Machine-learning estimates, not calculations

Co (0001) on a MgSiN₂ (100) (β-NaFeO2 type) substrate by ML-predicted r2SCAN+rVV10 (remark: this method failed its lab check) -> work of separation W_sep 2.4 J/m²
V₃B₂ (201) [P4/mbm]/PdTe (10-10) [P6₃/mmc] stack by ML-predicted r2SCAN+rVV10 -> work of separation W_sep 2.7 J/m²
Cr (110) [Im-3m]/Sn (100) [I4₁/amd] stack by ML-predicted r2SCAN+rVV10 -> work of separation W_sep 2.7 J/m²
RbCaF₃ (100) [Pm-3m]/AlInN₂ (100) [Pmc2₁] [wurtzite (11-20)] stack by ML-predicted r2SCAN+rVV10 -> work of separation W_sep 1.3 J/m²
YIr₂ (110) [Fd-3m]/Y₂O₃ (110) [Ia-3] stack by ML-predicted r2SCAN+rVV10 (remark: this method failed a lab check: work of separation) -> work of separation W_sep 1.9 J/m²
Pa (101) [I4/mmm]/SrO (100) [Fm-3m] stack by ML-predicted r2SCAN+rVV10 (remark: this method failed a lab check: work of separation) -> work of separation W_sep 2 J/m²
Zr₅Te₄ (110) [I4/m]/Ta (110) [Im-3m] stack by ML-predicted r2SCAN+rVV10 -> work of separation W_sep 2.1 J/m²
Cu₃Sn (001) [Pmmn]/AlInN₂ (110) [Pmc2₁] [wurtzite (10-10)] stack by ML-predicted r2SCAN+rVV10 (remark: this method failed a lab check: work of separation) -> work of separation W_sep 1.7 J/m²